# Predictions of a model fitted to DFT for known or invented materials (not calculations)

Q: What does ML-r2SCAN with HSE06 band edges give for AuSb₂/SiGe(100) (remark: this method failed a lab check)?
A: The electron barrier is 0.74 eV.

Q: What does ML-r2SCAN with HSE06 band edges give for PtSn on O-terminated diamond(110) (remark: this method failed a lab check)?
A: The electron barrier is 3.63 eV.

Task: estimate the ML-r2SCAN with HSE06 band edges result for ScCo on H-terminated diamond(001) (remark: this method failed a lab check).
Answer: electron barrier 4.20 eV

Q: What does ML-r2SCAN with HSE06 band edges give for MgRh on InP(001) (remark: this method failed a lab check)?
A: The electron barrier is 0.30 eV.

Task: estimate the ML-r2SCAN with HSE06 band edges result for Ca₅Au₃/4H-SiC(0001) (remark: this method failed a lab check).
Answer: electron barrier 1.22 eV

Task: estimate the ML-r2SCAN with HSE06 band edges result for LaH₂/InGaP₂(110) (remark: this method failed a lab check).
Answer: electron barrier 0.60 eV

Task: estimate the ML-r2SCAN with HSE06 band edges result for VRh/InAlAs₂(001) (remark: this method failed a lab check).
Answer: electron barrier 0.59 eV

Task: estimate the ML-r2SCAN with HSE06 band edges result for MoNi₄/6H-SiC(0001) (remark: this method failed a lab check).
Answer: electron barrier 1.31 eV